ML estimates for materials that may not exist.

a Ga$_{0.75}$Al$_{0.25}$As/In$_{0.3125}$Al$_{0.6875}$As$_{0.4375}$P$_{0.5625}$ heterostructure on a (001) InP substrate was studied in ML-HSE06 + SOC (remark: this method failed a lab check), where its valence band offset ΔE$_v$ (positive if lower in In$_{0.3125}$Al$_{0.6875}$As$_{0.4375}$P$_{0.5625}$) equals 0.46 eV.